# Approximate values from a learned model for real and hypothetical materials (not simulated directly)

## Sc3Ta6Sb8P6Pt6 (P-3m1, No. 164)
ML-DFT (r2SCAN) results
ρ0λ product: 31.9 ×10⁻¹⁶ Ω m²

## La3Ga4Si2 (C2/m, No. 12)
ML-DFT (r2SCAN) results
ρ0λ product: 25.0 ×10⁻¹⁶ Ω m²

## TiCrMnC (P4/nmm, No. 129)
ML-DFT (r2SCAN) results
ρ0λ product: 20.8 ×10⁻¹⁶ Ω m²

## TaMnSi2W18C15 (Pnma)
ML-DFT (r2SCAN) results
ρ0λ product: 21.8 ×10⁻¹⁶ Ω m²

## Mg3InSb (P21/m)
ML-DFT (r2SCAN) results
ρ0λ product: 23.7 ×10⁻¹⁶ Ω m²

## Hf2Fe3Pt (P63/mmc, No. 194)
ML-DFT (r2SCAN) results
ρ0λ product: 21.8 ×10⁻¹⁶ Ω m²

## Bi3TaCo4 (R-3m)
ML-DFT (r2SCAN) results
ρ0λ product: 26.3 ×10⁻¹⁶ Ω m²

## AgAuIn4 (P4/mmm, No. 123)
ML-DFT (r2SCAN) results
ρ0λ product: 11.9 ×10⁻¹⁶ Ω m²

## CuSe (P4/nmm, No. 129)
ML-DFT (r2SCAN) results
ρ0λ product: 12.7 ×10⁻¹⁶ Ω m²

## Sc3IrGa3Sn2 (P-62m, No. 189)
ML-DFT (r2SCAN) results
ρ0λ product: 29.6 ×10⁻¹⁶ Ω m²

## Zr4Pd2Zn5 (P2/m, No. 10)
ML-DFT (r2SCAN) results
ρ0λ product: 17.3 ×10⁻¹⁶ Ω m²

## Y4AgGa3 (Pmm2, No. 25)
ML-DFT (r2SCAN) results
ρ0λ product: 23.1 ×10⁻¹⁶ Ω m²

## CaAu3Bi (P4/nmm, No. 129)
ML-DFT (r2SCAN) results
ρ0λ product: 17.8 ×10⁻¹⁶ Ω m²

## MgIn4Bi4 (I4/mmm)
ML-DFT (r2SCAN) results
ρ0λ product: 15.8 ×10⁻¹⁶ Ω m²

## La2Pt4ZnGa3 (P-4m2, No. 115)
ML-DFT (r2SCAN) results
ρ0λ product: 13.7 ×10⁻¹⁶ Ω m²

## K2Al3Cu3Ni42P2Pd3 (Cmmm, No. 65)
ML-DFT (r2SCAN) results
ρ0λ product: 15.4 ×10⁻¹⁶ Ω m²

## Ca2Cu5SiNi2Pt4Rh4 (Fmmm, No. 69)
ML-DFT (r2SCAN) results
ρ0λ product: 15.0 ×10⁻¹⁶ Ω m²

## La4BiTeS2 (Imma, No. 74)
ML-r2SCAN+rVV10 results
ρ0λ product: 33.3 ×10⁻¹⁶ Ω m²

## Pd5Pt6Ga (Immm, No. 71)
ML-DFT (r2SCAN) results
ρ0λ product: 8.6 ×10⁻¹⁶ Ω m²

## Li6MgAl2 (R-3m)
ML-DFT (r2SCAN) results
ρ0λ product: 16.1 ×10⁻¹⁶ Ω m²

## Ca7V8In35Ni14Au (I-4m2)
ML-DFT (r2SCAN) results
ρ0λ product: 40.8 ×10⁻¹⁶ Ω m²

## AlRhO4 (R3m, No. 160)
ML-r2SCAN+U results
ρ0λ product: 88 ×10⁻¹⁶ Ω m²

## La5Th10Al12SnPd2 (Pm)
ML-DFT (r2SCAN) results
ρ0λ product: 34.0 ×10⁻¹⁶ Ω m²

## LiCePr4Ga15Fe (P4/m, No. 83)
ML-DFT (r2SCAN) results
ρ0λ product: 28.7 ×10⁻¹⁶ Ω m²